{"compound": "Cu2CdSiTe2Se2", "space_group": "C2", "system": "(001) surface, from the bulk band edges", "method": "ML-hybrid DFT (HSE06)", "ionisation energy [eV]": 5.24}
{"compound": "Al0.75Ga0.25As/AlAs on InP(001)", "method": "ML-HSE06+SOC", "remark": "this method failed a lab check", "VBO (Al0.75Ga0.25As relative to AlAs) [eV]": 0.15}
{"compound": "CdZnSe2", "space_group": "Pna21", "system": "interstitial Cd, in the growth that favours it most", "method": "ML-r2SCAN with HSE06 band edges", "remark": "further charges may be stable", "midgap formation energy [eV]": 1.31}
{"compound": "RbMgAlF6", "space_group": "P312", "method": "ML-r2SCAN+U", "CBM effective mass [m_0]": 0.56}
{"compound": "Sr3Al4Ga2S12", "space_group": "Fddd", "system": "(112) facet", "method": "ML-DFT (r2SCAN)", "ionisation energy [eV]": 5.67}
{"compound": "BeZn4GeSe9", "space_group": "R3m", "system": "Se interstitial migration, path: the easiest", "method": "ML-r2SCAN on a learned potential's paths", "migration energy ΔEm [eV]": 0.43}
{"compound": "BaZr0.5Sn0.5O3/K0.5Na0.5Ta0.25Nb0.75O3 heterostructure, coherently strained to (001)-oriented LaAl0.75Lu0.25O3", "method": "an ML model of a dielectric-dependent hybrid+SOC", "remark": "this method failed a lab check", "CBO (K0.5Na0.5Ta0.25Nb0.75O3 relative to BaZr0.5Sn0.5O3) [eV]": -3.12}
{"compound": "Be3O2(O2)", "space_group": "P-1", "method": "ML-r2SCAN+U+rVV10", "formation energy from the elements [eV/atom]": -2.54}
{"compound": "GaSb/InAlAs (In fraction 0.5625) heterostructure, coherently strained to (110)-oriented GaSb", "method": "ML-HSE06+SOC", "remark": "this method failed a lab check", "CBO (In0.5625Al0.4375As relative to GaSb) [eV]": -0.59}
{"compound": "MnCoRhI6F2", "space_group": "P21", "method": "ML-r2SCAN+U", "formation energy from the elements [eV/atom]": -0.86}
{"compound": "V4As3 on top of AlN(000-1)", "method": "ML-DFT (r2SCAN)", "γ_int [J/m2]": 2.33}
{"compound": "LuTiN", "space_group": "P-6m2", "method": "ML-DFT (r2SCAN)", "electron-phonon resistivity at 300 K [micro-ohm cm]": 40.6}